Properties predicted by machine learning for known or invented materials (not simulated directly).

We ran ML-r2SCAN+rVV10 on AsTlZn (#129) and found that its formation energy from the elements is -0.12 eV atom⁻¹.

When Cr3F17MoSn2 (#160) is calculated with ML-r2SCAN+U, the formation energy from the elements is -2.80 eV atom⁻¹.

We ran ML-r2SCAN meta-GGA on Cu3Sb4Tm3 (#220) and found that its formation energy from the elements is -0.78 eV atom⁻¹.

When Br8CsEr2Na (#2) is calculated with ML-r2SCAN+U+rVV10, the formation energy from the elements is -2.04 eV atom⁻¹.

We ran ML-HSE06+D3 on P3TaZn2 (#36) and found that its formation energy from the elements is -0.34 eV atom⁻¹.

When BiBr6Li2Tl (#216) is calculated with ML-r2SCAN+rVV10, the formation energy from the elements is -1.17 eV atom⁻¹.

We ran ML-r2SCAN meta-GGA on Al2Hf4MoPd3 (#115) and found that its formation energy from the elements is -0.55 eV atom⁻¹.

We ran ML-r2SCAN meta-GGA on CrCu6MoTi3 (#65) and found that its formation energy from the elements is -0.03 eV atom⁻¹.

When Cu2SnTe3 (Cc) is calculated with ML-HSE06 hybrid DFT, the formation energy from the elements is -0.23 eV atom⁻¹.

When CNSb2Zr4 (#28) is calculated with ML-r2SCAN meta-GGA, the formation energy from the elements is -1.07 eV atom⁻¹.

We ran ML-r2SCAN+rVV10 on Cu3Nb2O3P (#156) and found that its formation energy from the elements is -1.38 eV atom⁻¹.

When B3NSn (#221) is calculated with ML-r2SCAN+rVV10, the formation energy from the elements is 0.05 eV atom⁻¹.